Estimates from a network trained on simulations for known or invented materials

Compound	Space group	Method	Result
Sc8CTe3S3	P-3m1, no. 164	ML-r2SCAN meta-GGA	Young's modulus E 133 GPa
Co3Ga	Pmmn, no. 59	ML-r2SCAN meta-GGA	average volume per atom 11.4 Å^3/atom